# Properties predicted by machine learning

Calculations on the (12-32) surface plane of cesium magnesium indium arsenide CsMgInAs2 [R-3c, No. 167] (from the bulk band edges) with ML-HSE06 yield an ionization energy of 3.77 eV.

Calculations on the (100) surface plane of lithium palladium gold fluoride LiPdAuF6 [P4_2nm, No. 102] (from the bulk band edges) with ML-HSE06 yield an ionization energy of 8.65 eV.

Calculations on the (201) Zn2Dy2SiO7 surface [P-42_1m, No. 113] (from the bulk band edges) with ML-r2SCAN (remark: 4f levels left out) yield an ionization energy of 6.49 eV.

Calculations on the (100) half-Heusler SnPtZr surface (from the bulk band edges) with ML-r2SCAN yield an ionization energy of 4.68 eV.

Calculations on the (11-23) surface plane of potassium strontium rhodium chloride KSrRhCl6 [P-31c, No. 163] (from the bulk band edges) with ML-r2SCAN+rVV10 yield an ionization energy of 6.68 eV.

Calculations on the (230) surface plane of lithium gallium tantalum nitride LiGa2TaN4 [Pc, No. 7] (from the bulk band edges) with ML-r2SCAN yield an ionization energy of 5.71 eV.

With ML-HSE06, we obtain for the (100) surface of KCdF3 [Pm-3m] (from the bulk band edges) an ionization energy of 7.20 eV.

With ML-r2SCAN, we obtain for the (101) surface of CuZnPdO4 [Imma] (from the bulk band edges) an ionization energy of 4.76 eV.